Estimated by a model fitted to DFT

ML-estimated r2SCAN predicts that Nb on Ga moving with a neighbouring V_Ga in the -1 charge state in Ga2O3 (space group C2/m) (β-phase) has a rate-limiting migration barrier of 2.62 eV.

surrogate HSE06 predicts that As on O's site next to interstitial H in monoclinic HfO2 has a binding energy (positive if they attract) (Fermi level at mid-gap) of 0.95 eV.

ML-HSE06 predicts that substitutional S on the O sublattice beside Hf at an Al site in α-Al2O3 has a pair binding energy at total charge +1 of 0.09 eV.

ML-estimated HSE06 predicts that Mg on Zr's site next to Mn on Zr's site in monoclinic ZrO2 has a fixed-charge binding energy for Mg_Zr(+1) + Mn_Zr(+1) → Mg_Zr–Mn_Zr(+2) of 0.35 eV.

estimated HSE06 predicts that substitutional Nb on the Ga sublattice next to a H_i interstitial in wurtzite GaN (space group P63mc) has a binding energy (positive if they attract) (between neutral defects) of 1.69 eV.

ML-estimated HSE06 predicts that the V_W-Cu_i pair in 2H-WSe2 (space group P63/mmc) has a pair binding energy (v_W(0) + Cu_i(+1) → v_W–Cu_i(+1)) of 0.52 eV.

estimated HSE06 predicts that the 1NN complex of the Li interstitial with one Sr atom in place of a host Ca atom in fluorite CaF2 (remark: shallow levels aren't counted) has a thermodynamic +2/+1 level above the valence band of 0.35 eV.

ML-estimated r2SCAN predicts that substitutional Ni on the C sublattice diffusing with a C vacancy with charge -2 in SiC (4H) has a long-range migration barrier of 3.98 eV.

estimated HSE06 gives one Cr atom in an interstitial position with substitutional La on the Ga site as its nearest neighbour in zinc-blende GaP (space group F-43m) (remark: shallow levels aren't counted) a thermodynamic charge transition level (+1/0) from the valence band of 1.39 eV.

ML-estimated HSE06 predicts that N on Al's site next to Zn on Al's site in w-AlN has a binding energy (positive if they attract) (N_Al(-1) + Zn_Al(-1) → N_Al–Zn_Al(-2)) of -0.09 eV.

estimated HSE06 gives a C_Hf substitution next to a Ge_Zr substitution in Hf0.5Zr0.5O2 in hafnia's polar orthorhombic form, with Hf and Zr in alternate (001) planes (remark: shallow levels aren't counted) an energy of the 0/-2 transition above the valence band top of 4.02 eV.

surrogate HSE06 predicts that a Co atom at an interstitial site next to an extra, interstitial Fe atom in silicon has a pair binding energy (Co_i(0) + Fe_i(0) → Co_i–Fe_i(0)) of 0.34 eV.

ML-HSE06 predicts that Sb substituting Ge and migrating via a Ge vacancy carrying total charge +1 in Ge (space group Fd-3m) (diamond-cubic) has a rate-limiting migration barrier of 0.98 eV.

ML-estimated HSE06 predicts that the Sn_Si-Zn_Si complex in α-quartz SiO2 has a binding energy in the neutral charge state of 0.56 eV.

ML-estimated HSE06 predicts that a C_i interstitial paired with a Co_i interstitial in wurtzite ZnO (space group P63mc) has a binding energy with pair and constituents neutral of 0.55 eV.

ML-r2SCAN gives Hf(i)(0) in YOF (space group R-3m) (rhombohedral) a migration barrier of 1.68 eV.

ML-estimated HSE06 gives the Na_Ga-V_Ga complex in zinc-blende GaAs a charge-neutral pair binding energy of 1.34 eV.

ML-estimated HSE06 predicts that a complex of a Si vacancy and a Ni interstitial in zinc-blende SiGe (space group F-43m) (an ordered alloy) (remark: shallow levels aren't counted) has a transition level above valence band (-1/-2) of 0.69 eV.

estimated HSE06 gives the +1 state of N_i in BeO (space group P63mc) (wurtzite) an energy barrier for diffusion (excluding formation) of 2.42 eV.

ML-predicted HSE06 predicts that the first-neighbour pair formed by Ge at a site normally held by In and one Re atom in place of a host In atom in bixbyite In2O3 (space group Ia-3) (remark: shallow levels aren't counted) has a transition level above valence band (+3/+2) of 2.04 eV.

ML-HSE06 predicts that Fe replacing a B atom next to an extra, interstitial O atom in BN (space group F-43m) has an equilibrium binding energy at the conduction band's bottom of 0.36 eV.